Estimated by a model fitted to DFT

ML-r2SCAN+rVV10 predicts that the Sn(100)–PbWO4(101) interface (remark: this method failed a lab check: a work of adhesion's change between two substrates) has a work of separation W_sep of 0.37 J/m^2.